1. MgCu3 in I4/mmm: ML-r²SCAN ε″ (interband, 1.25 eV) 9.2
2. C<sub>15</sub>H<sub>17</sub>BrN<sub>2</sub>O<sub>4</sub> in P2<sub>1</sub>: ML-r2SCAN+rVV10 shifted to the HSE06 gap refractive index in the long-wavelength limit 1.74
3. SrAgIn<sub>3</sub> in I4mm: ML-r²SCAN max. plasma freq. 5.92 eV
4. Ag2CdGeSe4 in I-42m: ML-r²SCAN hole effective mass along the c axis 0.83 mₑ